Estimates, from a fitted model

In Pt$_5$As$_3$, ML-estimated second-order elastic constant C33 is 324 GPa.